Output of a DFT surrogate for materials that may not exist (not simulated directly).

Crystal; Space group; Method; Predicted band gap [eV]
ZrGe3O8; Cmmm; ML-DFT-HSE06; 3.88
SrSbTeO6; P-31c; ML-DFT-HSE06; 0.04